Calculated results with some random noise added

With approximate r2SCAN, we obtain for interstitial sodium diffusion in ZrO2 (No. 137) (tetragonal, charge state +1) (remark: With this defect the whole of the smaller supercell can distort from the tetragonal structure, and fall in r2SCAN by 0.2 eV; The lowest form's or the saddle's largest moves, in the smaller cell and then in HSE06, add up to over 0.8 Å, so HSE06's value is less sure) a migration energy (E_m) for three-dimensional transport of 3.08 eV.

Calculations on Ca_Ga–Li_Ga in wurtzite GaN with approximate HSE06 (remark: the host may rearrange around Ca_Ga–Li_Ga(+1)) yield a binding energy (Ca_Ga (q = 0) + Li_Ga (q = +1) -> (Ca_Ga–Li_Ga) (q = +1), energy released on pairing) of 1.93 eV.

With approximate HSE06, we obtain for N_O–H_i in sapphire (Al2O3) a binding energy (N_O (q = +1) + H_i (q = +1) -> (N_O–H_i) (q = +2), energy released on pairing) of -0.2 eV.